Formula  Functional  Remark  Work of interfacial separation [J m⁻²]
Pm-3n Nb3Pt(100) on a P4/nmm BaZrN2(001) substrate  ML-r²SCAN+rVV10  this method failed a lab check  2.1
P6/mmm TaB2(10-12) on a P63mc InN(10-10) substrate  ML-r²SCAN+rVV10  this method failed a lab check  3.2
Pmmn Ag3Sn(001) on I-42d NaAlTe2(110), fit 2  ML-r²SCAN+rVV10  this method failed a lab check  0.5
P-6m2 ZrTe(10-11) on P63/mmc Ru(10-11), fit 2  ML-r²SCAN+rVV10  this method failed a lab check  3.9
Fd-3m ScNi2(110) on an Ia-3 La2O3(110) substrate  ML-r²SCAN+rVV10  this method failed a lab check  2.1
P63/mmc Ti2GaN(0001) on Pnma TiSi(001)  ML-r²SCAN+rVV10  this method failed a lab check  4.0
P21/m TiS3(001) on a Fm-3m BaTe(100) substrate  ML-r²SCAN+rVV10  this method failed a lab check  0.4
Fm-3m Cs2ZrCl6(111) on a R-3m CdCl2(0001) substrate, lattice match 2  ML-r²SCAN+rVV10  this method failed a lab check  0.2